Machine-learning estimates, not calculations

Formula; Case; Theory; Result
bixbyite Sc2O3; vacancy-mediated S_O (V_O partner) in charge state +2; surrogate r2SCAN; migration barrier 1.98 eV
zinc-blende ZnTe; interstitial Pt atom [0]; estimated HSE06; kinetic barrier to long-range diffusion 0.57 eV